Values estimated by a neural network for real and hypothetical materials:

crystal  symmetry  case  theory  remark  result
Zr3AuC2  I4mm  -  ML-DFT-r2SCAN  without LO-TO splitting  highest zone-center phonon 594 cm⁻¹
Sc2TiIr3  Fmmm  -  ML-DFT-r2SCAN  -  plasma frequency 4.01 eV
AlAs0.3125Sb0.6875/Al0.3125Ga0.6875As0.4375Sb0.5625 on InP(001)  -  -  ML-HSE06 + SOC  this method failed a lab check  hole barrier from the first layer into the second -0.16 eV
ThTiO4  I41/amd  -  ML-PBE0  -  static dielectric constant 15.0
KHf2Ga9Ge4Te8  P31m  -  ML-r²SCAN+rVV10  -  plasma frequency 1.58 eV
non-crystalline Zr54Ti46 (at.%)  -  -  ML-DFT-r2SCAN  a learned potential made the glass  density 5.76 g/cm³
Rh(111) in contact with TaN-terminated Ta2N(−12−11) (ε-Fe2N type)  -  -  ML-r²SCAN+rVV10  this method failed a lab check  work of separation 5.09 J/m²
(B2O3)0.557(Al2O3)0.148(SiO2)0.261(P2O5)0.035 glass  -  -  ML-DFT-r2SCAN  a learned potential made the glass  static dielectric constant 3.92
film of ZrSe2(0001) on Ba2ZrO4(001)  -  -  ML-r²SCAN+rVV10 with HSE06 band edges  -  valence offset (film less substrate) 0.11 eV
β-AlIn0.5Ga0.5O3/β-Al1.25In0.25Ga0.5O3 on β-Ga2O3(010)  -  -  an ML model of a dielectric-dependent hybrid + SOC  this method failed a lab check  electron barrier from the first layer into the second 0.73 eV
(10-12)-oriented FeRhF6 surface  P-31c  from the bulk band edges  ML-r²SCAN+U  -  ionization energy 8.64 eV
YRh5 in contact with ZnSe(110)  -  -  ML-r²SCAN with HSE06 band edges  this method failed a lab check  electron barrier 0.76 eV